Surrogate-model predictions for possibly hypothetical materials.

| formula | space group | method | density [g/cm³] |
|---|---|---|---|
| Ca12TaAg4Ir | Cmmm | ML-r²SCAN | 3.78 |